Properties predicted by machine learning for materials that may not exist.

Calculations on LaZn4 on 4H-SiC(0001) with ML-DFT (r2SCAN) yield an interface energy of 1.7 J/m². With ML-DFT (r2SCAN), we obtain for Hf2Ga3 on top of ZnO(000-1) an interface energy of -2.7 J/m². Calculations on ErGa2 on top of AlN(0001) with ML-DFT (r2SCAN) yield an interface energy of 1.7 J/m². Calculations on Hf3Si2 on top of CdTe(110) with ML-DFT (r2SCAN) yield an interface energy of 0.9 J/m². Calculations on ScCu2Ga on top of 3C-SiC(110) with ML-DFT (r2SCAN) yield an interface energy of 1.7 J/m². With ML-DFT (r2SCAN), we obtain for Ni2In on top of ZnO(10-10) an interface energy of 0.7 J/m². With ML-DFT (r2SCAN), we obtain for YAu on top of α-Ga2O3(0001) an interface energy of -4.6 J/m². With ML-DFT (r2SCAN), we obtain for HfIr3 on top of ZnO(000-1) an interface energy of -0.4 J/m². With ML-DFT (r2SCAN), we obtain for Ga on top of AlP(001) an interface energy of 0.7 J/m². With ML-DFT (r2SCAN), we obtain for C49-TiSi2 on CdSe(000-1) an interface energy of 0.3 J/m². Calculations on Re3B on top of SiGe(110) with ML-DFT (r2SCAN) yield an interface energy of 1.5 J/m². With ML-DFT (r2SCAN), we obtain for ScGe on top of AlP(001) an interface energy of 0.0 J/m². Calculations on Ta2Si on top of InGaP2(110) with ML-DFT (r2SCAN) yield an interface energy of 1.1 J/m². Calculations on EuSi2 on top of GaP(001) with ML-DFT (r2SCAN) yield an interface energy of -0.1 J/m². Calculations on Zr2Cu on top of 3C-SiC(001) with ML-DFT (r2SCAN) yield an interface energy of 1.1 J/m². Calculations on VPd3 on AlGaAs2(110) with ML-DFT (r2SCAN) yield an interface energy of 0.2 J/m².